Rough figures, taken from calculations and perturbed at random.

When diffusion of interstitial lanthanum in tetragonal SnO (q=+3) (remark: In r2SCAN a form with the displaced host atom further from the guest, or the host further rearranged, lies up to 0.3 eV below the lowest compact form) is treated with approximate HSE06, the migration energy for two-dimensional diffusion in the (0 0 1) plane is 1.73 eV.
Approximate r²SCAN puts the unrelaxed W_sep for a W3Ag electrode on a-SiO2 (remark: a learned potential made the glass) at about 0.63 J m⁻².
The migration energy (Em) parallel to [0 1 0] for diffusion of interstitial phosphorus in θ-Al2O3 (q=+5) (remark: r2SCAN's barrier changed by +0.41 eV from the smaller supercell to the larger, so it may not be converged in the cell's size; In r2SCAN a form with the displaced host atom further from the guest, or the host further rearranged, lies up to 0.6 eV below the lowest compact form), according to approximate r²SCAN, is 3.04 eV.
Estimated barrier to long-range migration in three dimensions for As migration by the vacancy mechanism in SiC (F-43m, 3C, on Si's site, paired with a vacancy of Si, charge 0, unpaired electrons: 1) (approximate r²SCAN): 4.1 eV.
What does approximate HSE06 give for the binding energy (> 0 is attractive) for (Sr_La-V_La)^{1+} from Sr_La^{1+} + V_La^{0} of Sr on La's site next to a vacancy of La in hexagonal La2O3 (P-3m1) (remark: Sr_La–v_La(+1) can rearrange into a lower defect; the host may rearrange around Sr_La–v_La(+1); a lower state of Sr_La–v_La(+1) may be missing; the host may rearrange around Sr_La(+1); the host may rearrange around v_La(0))? 1.21 eV.
The entry for the YPd3(100) [Pm-3m]/Al2O3(100) [C2/m] interface (remark: this method failed a lab check: work of separation) records the approximate r²SCAN+rVV10 separation work as about 1.00 J m⁻².
For a system consisting of diffusion of interstitial gold in ordered ferroelectric HfZrO4 (q=-1) (remark: In r2SCAN a form with the displaced host atom further from the guest, or the host further rearranged, lies up to 0.1 eV below the lowest compact form), the approximate r²SCAN migration energy (Em) parallel to [1 0 0] is about 1.45 eV.
For the ΔE_seg (bulk reference) for the Sb-on-Si defect in atomic layer 3 (site 1, next to 4 Si atoms) of the Si/amorphous Ti0.50Si0.50 junction, sample 17, the approximate r²SCAN (VASP, relaxed, force limit: 0.015, k points: 4, spin orbit: False) value is about -0.22 eV.
Turning to thallium occupying Ge or Si lattice sites at the interface of Si0.5Ge0.5 on (001)-oriented silicon (1.69×10¹⁴ per cm²) (remark: the alloy is an ordered stand-in), the approximate r²SCAN relative energy when substituting for Si in the first Si atomic layer (main interface site = 0) amounts to 0.10 eV.
Within the approximate HSE06 approximation, the transition level ε(2−/4−) measured from the VBM for C on O's site next to C on O's site in alpha-quartz SiO2 (P3221) (remark: C_O–C_O(-2) has rearranged away from the named sites; C_O–C_O(-4) may not be converged) takes the value 8.05 eV.
The entry for O migration by the vacancy mechanism in MoS2 (P63/mmc, bulk 2H, on S's site, paired with a vacancy of S, charge 0) (remark: At the highest saddle the closed shell isn't the lowest electronic state; If the spin changes on the way, to 2 unpaired electrons, the barrier in r2SCAN could be as low as 2.74 eV; If the spin changes on the way, to 2 unpaired electrons, the barrier in HSE06 could be as low as 2.54 eV) records the approximate r²SCAN migration energy for two-dimensional diffusion in the (0 0 1) plane as 2.78 eV.
In approximate HSE06, the band offset shift (In0.5Al0.5As − InP) associated with iron sitting on aluminum or indium sites where the In0.5Al0.5As layer meets the underlying InP(001) (1.43×10¹⁴ per cm²) is -0.02 eV.
Approximate HSE06 puts the binding energy (> 0 is attractive) for (F_O-Mg_Hf)^{2+} from F_O^{1+} + Mg_Hf^{1+} for F on O's site next to Mg on Hf's site in HfO2 (Pca21) (remark: the host may rearrange around F_O–Mg_Hf(+2); a lower state of F_O–Mg_Hf(+2) may be missing; the host may rearrange around Mg_Hf(+1)) at about 0.35 eV.
For the lowest energy found at a separation of 5.45 Å relative to the nearest-neighbor pair (charge state +1) for S_Si–Ga_Si in Si-I, the approximate r²SCAN value is about 0.96 eV.
Using approximate HSE06+SOC, we find that the barrier height for holes going from In0.0625Al0.9375As0.4375P0.5625 to GaAs for the In0.0625Al0.9375As0.4375P0.5625/GaAs interface on a (001) GaAs substrate is about -0.81 eV.
Entry for Ti_Hf–Al_Zr in HfZrO4 (#7, an ordered alloy) (remark: the host may rearrange around Al_Zr–Ti_Hf(+2); the host may rearrange around Al_Zr(+1)): approximate r²SCAN binding energy (> 0 is attractive) for (Al_Zr-Ti_Hf)^{2+} from Al_Zr^{1+} + Ti_Hf^{1+} = about -0.09 eV.
In this work, the n-type Schottky barrier height for ScSb on ZnO(0001) (remark: this method failed its lab check) at the approximate r²SCAN with HSE06 band edges level is -0.61 eV.
